# Learned estimates of DFT results

When HgMnGa4S8 [P-4] is calculated with ML-r2SCAN, the effective hole mass is 4.4 m0.
When AlSiCN [R3m, No. 160] is calculated with ML-r2SCAN, the effective hole mass is 0.92 m0.
We ran ML-r2SCAN+rVV10 on C7H11LaN10O6 [I212121, No. 24] and found that its effective hole mass is 11.3 m0.
When CaFeCrO4 [Imma, No. 74] is calculated with ML-r2SCAN+U, the effective hole mass is 2.66 m0.
When MgTiCO2(AsO4)2 [P-1] is calculated with ML-r2SCAN+rVV10, averaged at 300 K, the mean hole effective mass mh* is 7.2 m0.
When CsNa2AgCl4 [Cmcm] is calculated with ML-r2SCAN+rVV10, the effective hole mass is 3.3 m0.
When SrSbSe2F [P-1, No. 2] is calculated with ML-r2SCAN+rVV10, the effective hole mass is 1.42 m0.
We ran ML-r2SCAN+rVV10 on Cs2LiAlP2 [Ibam, No. 72] and found that its effective hole mass is 1.21 m0.
When TlTiO3 [P21/c] is calculated with ML-r2SCAN+U, the effective hole mass is 1.93 m0.
We ran ML-r2SCAN+U on K2Ti2NbTeO12 [P21, No. 4] and found that its effective hole mass is 9.2 m0.
We ran ML-r2SCAN on Y2ZrMoO8 [Cmmm] and found that its effective hole mass is 1.99 m0.
When Ca6Cu3N5 [P42mc, No. 105] is calculated with ML-r2SCAN, the effective hole mass is 7.2 m0.